ML-r2SCAN+rVV10 gives a-SiCaON (30.6 at.% Si, 9.7 at.% Ca, 37.7 at.% O and 22.1 at.% N) (remark: a learned potential made the glass) a mass density of 2.76 g cm⁻³.

ML-r2SCAN+rVV10 gives a-Te-In-La-S (17 at.% In, 17 at.% La and 12 at.% S, balance Te) (remark: a learned potential made the glass) a mass density of 5.62 g cm⁻³.

ML-r2SCAN+rVV10 gives a-Zr-Ti-Ge-O (cation ratio Zr:Ti:Ge = 47:32:21) (remark: a learned potential made the glass) a mass density of 4.75 g cm⁻³.

ML-r2SCAN+rVV10 gives a-Se-La (15 at.% La, balance Se) (remark: a learned potential made the glass) a mass density of 4.79 g cm⁻³.

ML-r2SCAN+rVV10 gives Sn-Ge-As metallic glass (31 at.% Ge and 7 at.% As, balance Sn) (remark: a learned potential made the glass) a mass density of 6.05 g cm⁻³.

ML-r2SCAN predicts that Fe-Si-B metallic glass (22 at.% Si and 8 at.% B, balance Fe) (remark: a learned potential made the glass) has a mass density of 6.79 g cm⁻³.

ML-r2SCAN+rVV10 predicts that amorphous germanium silicon aluminum strontium oxide (Ge0.38Si0.33Al0.23Sr0.06O1.825) (remark: a learned potential made the glass) has a mass density of 3.18 g cm⁻³.

ML-r2SCAN+rVV10 gives amorphous Co55Ca20Si19Al6 oxide (remark: a learned potential made the glass) a mass density of 3.99 g cm⁻³.